Surrogate-model predictions

monoclinic HfO2 (P21/c), S on O's site next to Y on Hf's site by ML-estimated HSE06 → binding energy in the neutral charge state 1.61 eV